Machine-learning estimates, not calculations

Formula & Space group & Case & Functional & Remark & Result \\
\hline
monoclinic ZrO2 & - & Li on Zr's site next to interstitial H & ML-estimated HSE06 & - & complex binding energy, Li_Zr(-1) + H_i(+1) → Li_Zr–H_i(0) 1.03 eV \\
α-quartz SiO2 & P3221 & Li_i defect adjacent to the C-on-O substitution & estimated HSE06 & shallow levels aren't counted & energy of the 0/-1 transition above the valence band top 4.35 eV \\
diamond-cubic Ge & - & substitutional S on the Ge site as a nearest neighbour of the Li interstitial & surrogate HSE06 & - & binding energy (positive if they attract) (between neutral defects) 0.61 eV \\
α-Al2O3 & - & interstitial Be atom in the first coordination shell of the O interstitial & surrogate HSE06 & - & binding energy with the Fermi level at the valence band's top -0.69 eV \\
4H-SiC & - & Se occupying one C site directly beside one Sn atom in place of a host Si atom & surrogate HSE06 & - & binding energy when E_F lies at mid-gap -0.18 eV \\
bulk 2H-WS2 & - & complex of gallium in place of one sulfur atom and a W_i interstitial & ML-HSE06 & shallow levels aren't counted & transition level above valence band (+1/0) 0.59 eV \\
MoS2 & P63/mmc & Re interstitial, q = +3, bulk 2H & ML-predicted r2SCAN & - & migration barrier 1.33 eV \\
wurtzite BeO & - & extra K atom between lattice sites immediately neighbouring the Li-on-Be substitution & ML-HSE06 & - & complex binding energy with E_F at the conduction band's bottom -0.11 eV \\
wurtzite AlN & - & Ca_Al-In_Al pair & ML-predicted HSE06 & shallow levels aren't counted & charge transition level (+1/0) below the conduction band minimum 5.11 eV \\
o-HfO2 & Pca21 & Na_Hf-Cr_i complex & ML-estimated HSE06 & - & pair binding energy (Na_Hf(-3) + Cr_i(-2) → Na_Hf–Cr_i(-5)) -0.47 eV \\
anatase TiO2 & - & interstitial Mo with charge +3 & ML-predicted HSE06 & - & energy barrier for diffusion (excluding formation) 1.57 eV \\
MgO & Fm-3m & interstitial nitrogen diffusion, rock-salt, charge +3 & ML-HSE06 & - & hopping barrier for long-range diffusion 1.34 eV \\
bulk hexagonal BN & - & phosphorus at a boron site beside a B_N substitution & ML-predicted HSE06 & - & neutral binding energy 4.17 eV \\
orthorhombic Si2N2O & - & Li on Si's site next to Se on O's site & estimated HSE06 & shallow levels aren't counted & charge transition level (-1/-2) below the conduction band minimum 3.07 eV \\
tetragonal SnO & - & B_Sn-F_i pair & surrogate HSE06 & shallow levels aren't counted & +1/0 charge-state transition energy above the VBM 0.06 eV \\
α-GaN & - & nearest-neighbor pair of a Be atom at an interstitial site and S on the N site & estimated HSE06 & - & binding energy (positive if they attract) (S_N(+1) + Be_i(+2) + 2 e⁻ → S_N–Be_i(+1)) -0.38 eV \\
HfZrO4 & Pc & single N atom replacing O adjacent to the Fe interstitial, an ordered alloy & ML-HSE06 & shallow levels aren't counted & +4/+3 level, VBM-referenced 1.18 eV \\
CaF2 & Fm-3m & N substituting F and migrating via a F vacancy in charge state -1, fluorite-type & ML-HSE06 & - & migration enthalpy 1.46 eV \\
SnO2 & P42/mnm & mobile interstitial Mn, q = 0, rutile & surrogate HSE06 & - & kinetic barrier to long-range diffusion 0.37 eV \\
zinc-blende GaP & F-43m & nearest-neighbour configuration of Re occupying one Ga site and one S atom in place of a host P atom & ML-predicted HSE06 & - & stabilization energy of the pair in Re_Ga(-1) + S_P(+1) → Re_Ga–S_P(0) 0.83 eV \\
zinc-blende GaSb & - & Na_Ga-Te_Sb complex & ML-predicted HSE06 & - & binding energy (positive if they attract) (between neutral defects) 1.48 eV \\
cuprite Cu2O & - & Si on interstitial sites in charge state +4 & ML-estimated HSE06 & - & migration energy 1.13 eV \\
bixbyite In2O3 & Ia-3 & Sc_In substitutional defect and one W atom in place of a host In atom on neighbouring sites & ML-estimated HSE06 & - & binding energy for all-neutral constituents 0.16 eV \\
Si-I & - & Si interstitial as a nearest neighbour of an interstitial Fe atom & ML-HSE06 & - & binding energy (positive if they attract) (between neutral defects) 1.55 eV \\